Crystal & Space group & Theory & Remark & Result \\
\hline
Ba4YSbO8 & #65 & ML-r²SCAN & - & bulk elastic modulus 103 GPa \\
AgAu7(110) surface & #139 & ML-r²SCAN & - & WF 4.97 eV \\
CdSe/Al0.125Ga0.875As0.9375Sb0.0625 on a (001) GaAs substrate & - & ML-HSE06 + SOC & this method failed a lab check & band offset CBM(Al0.125Ga0.875As0.9375Sb0.0625) − CBM(CdSe) 0.69 eV \\
ordered Ba0.5Ca0.5Mg2Ni2 & #123 & ML-r²SCAN & - & plasma energy 3.60 eV \\
Ce2Zn2Al & #174 & ML-r²SCAN & - & formation energy -0.34 eV atom⁻¹ \\
β-Al0.75Ga1.25O3/β-AlIn0.5Ga0.5O3 on β-AlGaO3(−201) & - & an ML model of a dielectric-dependent hybrid + SOC & this method failed a lab check & band offset VBM(β-Al0.75Ga1.25O3) − VBM(β-AlIn0.5Ga0.5O3) -0.45 eV \\
Cmcm Pd3Te2(010) on P63/mmc Ta2AlC(0001) & - & ML-r2SCAN+rVV10 & this method failed a lab check & interface separation energy 3.65 J m-2 \\
HgC3NH4Cl2 & #2 & ML-r2SCAN+rVV10 & - & m_h 2.55 m_e \\